CsLiAcGaSnSe6 (space group C2/c) by ML-r²SCAN+rVV10 -> mean electron effective mass 0.76 m_e
Ag1 Au1 In10 Se16 (space group P-4m2) by ML-DFT-r2SCAN -> mean electron effective mass 0.095 m_e
Fe1 Ir2 O6 Sn1 (space group R3) by ML-r²SCAN+U -> mean electron effective mass 6.1 m_e
Br1 Cl1 I2 Li4 (space group I-42m) by ML-r²SCAN+rVV10 -> mean electron effective mass 0.40 m_e
O64 Pb1 Zr31 (space group P-42m) by ML-DFT-r2SCAN -> mean electron effective mass 1.33 m_e
C7H6Cl2N2S (space group P-1) by ML-r²SCAN+rVV10 -> mean electron effective mass 4.8 m_e
Al6 Mg1 O16 Sc4 (space group C2) by ML-DFT-r2SCAN -> mean electron effective mass 2.22 m_e
C₁₆H₁₁Cl₂NOS (space group P-1) by ML-r²SCAN+rVV10 -> mean electron effective mass 6.7 m_e
SiAsS (space group P-1) by ML-r²SCAN+rVV10 -> mean electron effective mass 0.57 m_e
Ca5 Cs2 Gd2 H3 P5 (space group P-1) by ML-DFT-r2SCAN -> mean electron effective mass 1.18 m_e
Cs5Se2Cl (space group Pm) by ML-r²SCAN+rVV10 -> mean electron effective mass 0.38 m_e
Tl2PbNb2O7 (space group C2/m) by ML-r²SCAN+rVV10 -> mean electron effective mass 0.58 m_e
Br1 Cl1 K2 Mo1 O4 S1 (space group P-1) by ML-r²SCAN+rVV10 -> mean electron effective mass 10.6 m_e
O11 Sc2 Ti4 (space group C2/m) by ML-HSE06 with spin-orbit coupling where it matters -> mean electron effective mass 2.55 m_e
Al1 In3 Sb4 (space group I-42m) by ML-r²SCAN+rVV10 -> mean electron effective mass 0.051 m_e
C₆H₆BeI₂N₄ (space group P2₁/c) by ML-r²SCAN+rVV10 -> mean electron effective mass 6.1 m_e
Li10 Mn2 S13 Sb4 (space group I-42m) by ML-DFT-r2SCAN -> mean electron effective mass 1.53 m_e
Na3 Pa1 S8 Y3 (space group R32) by ML-r²SCAN+rVV10 -> mean electron effective mass 1.14 m_e
Cu1 I4 Si1 (space group I-4) by ML-r²SCAN+rVV10 -> mean electron effective mass 0.91 m_e
Mg2InAsO6 (space group R3) by ML-DFT-r2SCAN -> mean electron effective mass 0.34 m_e
Cs2 Cu3 F12 Hf1 (space group P2₁/m) by ML-DFT-r2SCAN -> mean electron effective mass 9.5 m_e
Sn₂(OH)₂Cl₆·5H₂O (space group C2/c) by ML-r²SCAN+rVV10 -> mean electron effective mass 0.73 m_e
NaSr(CO3)F (space group P-6c2) by ML-DFT-r2SCAN -> mean electron effective mass 0.61 m_e
Cd1 F4 Sn1 (space group Amm2) by ML-DFT-r2SCAN -> mean electron effective mass 0.70 m_e